These calculated values have been blurred a little, so none is exact

formula	space group	case	theory	remark	result
4H-SiC	P63mc	B on Si's site next to Cl on C's site	approximate HSE06	-	binding energy of the 0 complex 2.27 eV
α-quartz SiO2	P3221	B occupying one Si site directly beside N occupying one O site	approximate HSE06	-	binding energy (positive if they attract) (B_Si(-1) + N_O(-1) → B_Si–N_O(-2)) -2.27 eV
alpha-Al2O3	R-3c	Y on Al's site next to Zr on Al's site	approximate HSE06	-	binding energy (positive if they attract) (Y_Al(0) + Zr_Al(+1) → Y_Al–Zr_Al(+1)) -0.33 eV
hexagonal La2O3	P-3m1	Si on La's site next to interstitial O	approximate HSE06	-	pair binding energy (Si_La(+1) + O_i(+1) → Si_La–O_i(+2)) 0.03 eV
W	Im-3m	interstitial H, bcc	approximate r2SCAN	-	long-range migration barrier (in all three dimensions) 0.66 eV
rutile GeO2	-	substitutional N on the O sublattice	approximate HSE06	-	ε(0/-1) − E_V 2.3 eV
zircon-type HfSiO4	-	P on Si's site next to a vacancy of Hf	approximate HSE06	P_Si–v_Hf can rearrange into a lower defect; v_Hf(-4) may not be converged	binding energy of the complex formed via P_Si(+1) + v_Hf(-4) → P_Si–v_Hf(-3) 1.3 eV
diamond cubic Si	Fd-3m	Sn atom occupying a Si site beside Au in place of one Si atom	approximate HSE06	-	binding energy of the 0 complex 0.27 eV
zinc-blende BAs	-	Si occupying one B site immediately neighbouring the As-on-B substitution	approximate HSE06	-	(0/-1) level measured from the valence band maximum 1.56 eV
HfZrO4	Pc	Mg_Hf-W_Hf complex, an ordered alloy	approximate HSE06	some electrons of Mg_Hf–W_Hf(-5) may be the host's own; Mg_Hf–W_Hf(-5) may not be converged; some electrons of W_Hf(-3) may be the host's own	binding energy (positive if they attract) (Mg_Hf(-2) + W_Hf(-3) → Mg_Hf–W_Hf(-5)) -0.64 eV
zinc-blende CdTe	-	P on Te's site next to a vacancy of Te	approximate HSE06	the host may rearrange around P_Te–v_Te(-1)	binding energy for P_Te(-1) + v_Te(0) → P_Te–v_Te(-1) 0.4 eV
In0.5Ga0.5As, with In and Ga in alternate (001) planes (the real alloy is mostly random)	-	Mg in interstitial configuration carrying total charge +2	approximate HSE06	-	long-range migration barrier (within the (0 0 1) plane) 0.72 eV
wurtzite ZnO	P63mc	nearest-neighbor pair of a Zn atom at an interstitial site and Mg on the Zn site	approximate HSE06	Mg_Zn–Zn_i(+2) has rearranged away from the named sites	Fermi-level-dependent binding energy at the valence band's top 0.13 eV
monoclinic HfO2	-	nearest-neighbor pair of Ti on the Hf site and Sc at a Hf site	approximate HSE06	the host may rearrange around Sc_Hf–Ti_Hf(+1)	binding energy of the +1 complex 0.21 eV
β-Ga2O3	-	gallium vacancy beside nitrogen at an oxygen site	approximate HSE06	N_O–v_Ga can rearrange into a lower defect	ε(+4/+3) referenced to the valence band edge 1.23 eV
germanium	-	Mn in interstitial configuration, q = +2, unpaired electrons: 5	approximate r2SCAN	-	rate-limiting migration barrier (in all three dimensions) 0.17 eV
antiferrodistortive SrTiO3	-	complex of a vacancy left by a missing O atom and the V_Sr defect at nearest-neighbour separation	approximate HSE06	sensitive to the host's soft mode; the perfect host can distort, which the reference lacks; the host may rearrange around v_Sr(0)	binding energy of the neutral pair 5.38 eV
wurtzite GaN	P63mc	nearest-neighbor pair of Fe at a Ga site and Ca substituting for Ga	approximate HSE06	-	binding energy associated with Ca_Ga(+1) + Fe_Ga(0) → Ca_Ga–Fe_Ga(+1) 1.23 eV
m-ZrO2	-	nearest-neighbor pair of an extra, interstitial O atom and Ti at a Zr site	approximate HSE06	-	transition level below conduction band (0/-2) 2.81 eV
BeO	-	interstitial Ti atom with charge +2, wurtzite, unpaired electrons: 2	approximate r2SCAN	-	migration enthalpy (within the (0 0 1) plane) 1.82 eV
molybdenite (MoS2)	P63/mmc	Cl at a S site next to a V_S vacancy	approximate HSE06	-	binding energy (positive if they attract) (between neutral defects) 1.48 eV
cubic BN	-	first-neighbour pair formed by a vacant N site and the H_i defect	approximate HSE06	v_N–H_i(-1) can rearrange into a lower defect; v_N–H_i can rearrange into a lower defect; v_N can rearrange into a lower defect	binding energy (positive if they attract) (v_N(0) + H_i(-1) → v_N–H_i(-1)) 4.47 eV
wurtzite AlN	-	nearest-neighbor pair of zirconium on the aluminum site and a Sc_Al substitution	approximate HSE06	-	binding energy (positive if they attract) (between neutral defects) -0.08 eV
zinc-blende GaSb	F-43m	Ga at a Sb site paired with a missing Sb atom	approximate HSE06	Ga_Sb–v_Sb(-3) can rearrange into a lower defect; the host may rearrange around Ga_Sb–v_Sb(-3); Ga_Sb–v_Sb can rearrange into a lower defect	ε(-1/-3) − E_V 0.34 eV